About these data: all values are estimated by a machine-learned model of the named method and are neither calculated nor measured. Some random noise has been added.

Using ML-HSE06, we find that the interstitial trapping energy (energy before capture minus energy after, neutral charge states throughout) for germanium containing a single Al interstitial attached to a single Sn2V defect is 4.2 eV.
The ML-r2SCAN+rVV10 number for the relaxed separation energy per unit area of Cu(001) on TaN(110) (rock salt structure) with N at 2.4 atoms per nm² where the two meet (remark: this method has passed no lab check, and failed one on pairs that react) is about 2.7 J/m2.
Based on ML-r2SCAN, the bulk-to-interface transfer energy (dopant energy at the best interface site minus that in the semiconductor) for the Al interstitial where Pd3P meets SiGe(001) (remark: an idealized interface) is estimated at -3.37 eV.
We report the ML-HSE06 pairwise binding energy for CdTe (F-43m) containing one Ta atom in place of a host Cd atom and F on the Te sublattice as nearest neighbours (remark: all defects neutral) as 1.09 eV.
Entry for interstitial Cr attached to a vacant site bordered by two Ga in substitutional positions in Si (Fd-3m) (remark: all defects neutral): ML-HSE06 incremental interstitial binding energy = 2.1 eV.
Within ML-r2SCAN, the dopant segregation energy (positive if the dopant prefers the semiconductor interior to every interface site) for substitutional Sn at the plane of contact between YB2 and Si(001) (remark: an idealized interface) comes to -0.6 eV.
Q: What is the ML-r2SCAN bulk-to-interface transfer energy (dopant energy at the best interface site minus that in the semiconductor) for S on a host lattice site at the Si(001) face beneath a layer of WGe2 (remark: an idealized interface)? A: about -2.1 eV.
Question: For TaSi2(0001) (C40 structure) coated with Ag(001), with Cl at 1/4 monolayer coverage at the boundary (remark: this method has passed no lab check, and failed one on pairs that react), what is the work of adhesion (energy per area to part the interface into relaxed surfaces, leaving the impurity where the energy is lower) in ML-r2SCAN+rVV10? Answer: 0.9 J/m2.
